Predictions of a model fitted to DFT for materials that may not exist (not first-principles results):

[an ML model of the study of a defect (r2SCAN, against HSE06's band edges, with one trapped carrier's self-interaction removed)] Na2Li2Zn3S5 in R3m, N_S center (remark: further charges may be stable): defect formation energy for a midgap Fermi level, minimized over the allowed atomic chemical potentials = 1.8 eV
[ML-r2SCAN+rVV10] TiAl (101)–B-type pentoxide-type Ta2O5 (110) interface (remark: this method failed a lab check): work of separation (WoS) = 1.7 J m-2
[ML-HSE06 + SOC] ZnxCd1−xSe (x = 0.4375)/GaP1−xSbx (x = 0.8125) heterostructure, pseudomorphic on Zn0.375Cd0.625Se(001) (remark: this method failed a lab check): valence band step from the second layer to the first layer = -1.4 eV
[ML-r2SCAN+U] Y3Mn5Ge3B3O23 in C2/m: conduction-band effective mass = 5 m_e
[ML-HSE06 on a learned potential's paths] Cd3Sb2O6 in P-1, O migration by the interstitial mechanism, charge: -2, path: the easiest: activation energy for migration = 0.9 eV
[ML-r²SCAN] Sc2Pd2BiSb in Pm: conduction-band effective mass = 0.7 m_e
[ML-r2SCAN+U] Cr2O3 in C2/c, neutral Cr vacancy, Cr-rich: defect formation enthalpy ΔHf = 6.3 eV
[ML-r²SCAN] Be4Ta2O9 in P-3m1: effective mass of holes = 2.3 m_e
[ML-r²SCAN] Au2Bi/ZnO (0001): interfacial energy = 0.7 J m-2
[ML-r2SCAN with HSE06 band edges] TaPd3/F-terminated diamond (001) (remark: this method failed a lab check): electron barrier height = 1.1 eV
[ML-r2SCAN with HSE06 band edges] stannite-type Cu2MgSnSe4, Sn_Mg center, at the allowed chemical potentials that minimize its formation energy (remark: further charges may be stable): midgap formation energy = 0.8 eV
[ML-HSE06] Na4Ag3Br8 in C2/m: predicted band gap Eg = 0.0 eV
[ML-r²SCAN] AlAu gate on a-Al2O3 (remark: a learned potential made the glass; this method failed a lab check): effective work function (EWF) = 4.0 eV
[ML-r2SCAN with HSE06 band edges] Hf2Cu/F-terminated diamond (110) (remark: this method failed a lab check): electron barrier height = 0.9 eV
[ML-r²SCAN] Cu with Fe in solid solution (800 K): Gibbs free energy of grain boundary segregation = -0.1 eV
[ML-HSE06] melt-quenched amorphous Te0.7S0.18Ga0.06Ge0.06 (remark: a learned potential made the glass): predicted band gap excluding tail states = 1.3 eV
[ML-r²SCAN] ScSe2S in P21/m, (101) surface: surface energy σ = 0.2 J m-2
[ML-r2SCAN+rVV10] Sc4Sn2P3 in R32: formation energy = -1.2 eV atom⁻¹
[ML-r²SCAN] Pt in Al at 700 K: Gibbs free energy of grain boundary segregation = -0.6 eV
[ML-r2SCAN+rVV10 with HSE06 band edges] Ta (111)–single-layer GaSe interface (remark: this method failed a lab check): electron barrier height = 1.8 eV
[ML-r²SCAN] AgAlS2 in Pmc21, (010) surface: ionization energy = 5.8 eV
[ML-r2SCAN+rVV10 with HSE06 band edges] Al(111) on K-ended KMgF3(001) (cubic perovskite structure): electron barrier height = 3.7 eV
[ML-HSE06] LiNa7Al8O16 in P-6m2: formation energy = -2.6 eV atom⁻¹
[ML-r2SCAN+rVV10] tetragonal CuMnAs (100) covered by rhombohedral LaCuO3 (01-12) (remark: this method failed a lab check): work of interfacial separation = 3.9 J m-2